All values below are estimates from a machine-learned model of what the named method would give, not calculations or measurements. Some random noise has been added.

Here the binding energy (neutral pair relative to its separate neutral parts, positive if bound) for interstitial Al paired with substitutional Nb on the Ge site at nearest-neighbour distance in SiGe, ordered as zinc blende (the real alloy is random) is given by ML-HSE06 as 3.4 eV.
The table lists the ML-HSE06 pair binding energy (neutral charge states, negative if unbound) for monolayer MoTe2 containing the Mn-on-Te substitution and a vacancy left by a missing Mo atom as nearest neighbours as about 2.8 eV.
If you need the relaxed work of separation (impurity left on the energetically preferred surface) for Ag(001) on rutile-type MgF2(100) with Zr at a coverage of 1.00 ML trapped beneath the film (remark: this method failed a lab check: a work of adhesion's change between two substrates), ML-r2SCAN+rVV10 gives 1.2 J/m².
For the binding energy (separated minus paired, all defects neutral) for the nearest-neighbour pair of a vacant O site and Hf on the Sc sublattice in Sc2O3, the ML-HSE06 value is -0.85 eV.
Evaluating the relaxed adhesion energy (work per area to split the interface, minimized over which surface keeps the impurity) for the Sb(0001)/TiSi(210) (FeB structure) junction incorporating 4.1 atoms/nm² of Cr (remark: not checked against measurements) with ML-r2SCAN gives 1.5 J/m2.
